Predictions of a model fitted to DFT for possibly hypothetical materials:

Y4Bi3 [I-43d], (110) surface by ML-r2SCAN meta-GGA → work function 3.10 eV
Ga₂InSb₃ [Cc], silicon dopant on a gallium site (Si_Ga) by ML-r²SCAN+rVV10 with HSE06 band edges (remark: further charges may be stable) → transition level above valence band (+1/0) 0.66 eV
Cr₂O₁₅Sc₆(010) surface [Ccc2], from the bulk band edges by ML-HSE06 hybrid DFT → ionization potential 8.06 eV
RuSr/a-HfO₂ by ML-r2SCAN meta-GGA (remark: a learned potential made the glass; this method failed a lab check) → effective work function 3.29 eV
amorphous SiO2/HfO2 with an oxide layer of Gd by ML-r2SCAN meta-GGA (remark: a learned potential made the glass; this method failed a lab check; the HfO2 is largely crystalline) → threshold shift -0.446 V
GeS₂Sn(101̄) surface [P2₁/c] by ML-r²SCAN+rVV10 → ionization potential 5.00 eV
MoW3C4 [C2/m], (20-1) surface by ML-DFT (PBEsol) → surface energy 3.28 J/m2
Ru₄Sn₄Sr₃ [I4̄3m] by ML-r2SCAN meta-GGA → resistivity at 300 K 132 μΩ cm